Machine-learning estimates, not calculations

[ML-predicted r2SCAN+rVV10] C15 MgCu2(111)/tetragonal SnO2(101) stack (remark: this method failed a lab check: work of separation): work of separation = 2.79 J/m²
[ML-predicted r2SCAN+rVV10] monoclinic ZnWO4(010)/trigonal CaZn2P2(0001) stack: work of separation = 0.52 J/m²
[ML-predicted r2SCAN+rVV10] Pnma PtGe(011) on Fm-3m VN(100): work of separation = 1.4 J/m²
[ML-predicted r2SCAN+rVV10] Fm-3m ScSb(100) on Pm-3m NiAl(111): work of separation = 2.09 J/m²
[ML-predicted r2SCAN+rVV10] orthorhombic Hf3AlN(001)/cubic CaF2(110) stack (remark: this method failed a lab check: work of separation): work of separation = 1 J/m²
[ML-predicted r2SCAN+rVV10] I4/mcm Hf2Ge(101) on P63/mmc Hf(0001): work of separation = 3.43 J/m²
[ML-predicted r2SCAN+rVV10] Cmm2 V2MoO8(010) on I41/a BaWO4(112): work of separation = 0.88 J/m²
[ML-predicted r2SCAN+rVV10] hcp Os(0001)/cubic ZnAl2O4(111) stack (remark: this method failed a lab check: work of separation): work of separation = 2.93 J/m²
[ML-predicted r2SCAN+rVV10] cubic TiN(100)/orthorhombic ZrSi(010) stack: work of separation = 1.35 J/m²
[ML-predicted r2SCAN+rVV10] cubic ScPd3(110)/cubic AgBr(100) stack (remark: this method failed a lab check: work of separation): work of separation = 1.67 J/m²
[ML-predicted r2SCAN+rVV10] Cmmm BiTi8O7(010) on P-3m1 Ag2BaS2(0001) (remark: this method failed a lab check: work of separation): work of separation = 0.71 J/m²
[ML-predicted r2SCAN+rVV10] P-4m2 AlInAs2(100) [zincblende (110)] on F-43m CdSe(110): work of separation = 1.36 J/m²